Machine-learning estimates, not calculations

- polar orthorhombic HfO2, 1NN complex of substitutional Mg on the Hf site with the Li_i defect: surrogate HSE06 (remark: shallow levels aren't counted) -1/-3 ionization level above the VBM 5.96 eV
- 4H-SiC, complex of B in place of one Si atom and an extra, interstitial Cr atom: estimated HSE06 (remark: shallow levels aren't counted) location of ε(+1/0) above the valence band edge 1.75 eV
- TiO2, P in interstitial configuration carrying total charge +1, anatase: ML-r2SCAN long-range migration barrier 1.42 eV
- α-Al2O3, single Be atom replacing Al as a nearest neighbour of a single Te atom replacing O: ML-predicted HSE06 (remark: shallow levels aren't counted) location of ε(+1/0) above the valence band edge 2.36 eV
- HfZrO4 (space group Pc), Li replacing a Hf atom next to Sc replacing a Hf atom, an ordered alloy: estimated HSE06 (remark: shallow levels aren't counted) -2/-4 level, VBM-referenced 1.93 eV
- zinc-blende CdTe, In substituting for Cd with the Ca_Cd substitutional defect as its nearest neighbour: estimated HSE06 binding energy (positive if they attract) (Fermi level at the conduction band's bottom) 0.04 eV
- hexagonal La2O3, single Cu interstitial and a single O interstitial on neighbouring sites: estimated HSE06 (remark: shallow levels aren't counted) -1/-3 charge-state transition energy above the VBM 4.75 eV
- wurtzite AlN, Ti_Al-Cl_i pair: estimated HSE06 binding energy associated with Ti_Al(+1) + Cl_i(-1) → Ti_Al–Cl_i(0) 1.5 eV
- SiGe, ordered as zinc blende (the real alloy is random), Be occupying one Ge site paired with the Co interstitial at nearest-neighbour distance: ML-predicted HSE06 charge-conserving binding energy for Be_Ge(-2) + Co_i(+1) → Be_Ge–Co_i(-1) 1 eV
- wurtzite GaN (space group P63mc), S on N's site next to interstitial vanadium (V, which isn't a vacancy): surrogate DFT-HSE06 binding energy (positive if they attract) (between neutral defects) 0.2 eV
- α-CaF2, 1NN complex of Ta occupying one Ca site with the Be_i defect: surrogate HSE06 (remark: shallow levels aren't counted) E_C − ε(+3/+1) 3.55 eV
- C (space group Fd-3m), -1 state of the interstitial As atom, diamond-cubic: ML-estimated r2SCAN migration barrier 5.13 eV
- cubic BN, La replacing a B atom next to S at a N site: ML-estimated HSE06 (remark: shallow levels aren't counted) +2/+1 level below the conduction band minimum 5.27 eV
- alpha-Ge, nearest-neighbour configuration of an interstitial F atom and substitutional O on the Ge site: ML-HSE06 binding energy at E_F = mid-gap 1.6 eV
- quartz (SiO2) (space group P3221), 1NN complex of one Li atom in an interstitial position with interstitial Cr: estimated HSE06 (remark: shallow levels aren't counted) charge transition level (+2/+1) below the conduction band minimum 4.39 eV
- monoclinic ZrO2, substitutional titanium on the zirconium sublattice next to titanium in place of one zirconium atom: surrogate HSE06 complex binding energy, Ti_Zr(-1) + Ti_Zr(0) → Ti_Zr–Ti_Zr(-1) 0.14 eV
- Ga2O3 (space group C2/m), K_Ga + V_Ga complex [-5], β-phase: ML-predicted r2SCAN hopping barrier for long-range diffusion 2.3 eV
- gallium(III) arsenide, interstitial vanadium diffusion, q = +3: estimated HSE06 hybrid DFT migration barrier 1.37 eV
- diamond cubic Si (space group Fd-3m), extra Cr atom between lattice sites with one Si atom in an interstitial position as its nearest neighbour: surrogate HSE06 pair binding energy (Cr_i(+1) + Si_i(0) → Cr_i–Si_i(+1)) 1.56 eV
- ZnO, Si atom at an interstitial site in charge state +2, wurtzite: estimated r2SCAN kinetic barrier to long-range diffusion 0.99 eV